# Learned estimates of DFT results for real and hypothetical materials (not calculations)

MnTa2Se4 (C2/m) / ML-r²SCAN+rVV10 / unscreened Drude plasma energy: 1.78 eV
MnLaGa4 (P-6m2) / ML-r²SCAN / unscreened Drude plasma energy: 3.57 eV
Er2CuAl (P4/mmm) / ML-r²SCAN+rVV10 / unscreened Drude plasma energy: 4.15 eV
MgZrHgAu (F-43m) / ML-r²SCAN / unscreened Drude plasma energy: 5.17 eV